Compound & Space group & Theory & Result \\
\hline
B14H4N4Se2S2 & P2_1/c, #14 & ML-r²SCAN+rVV10 & hole mass 2.1 m₀ \\
LiCuMgSiS4 & P21 & ML-r²SCAN and r²SCAN+rVV10 & static k value 7 \\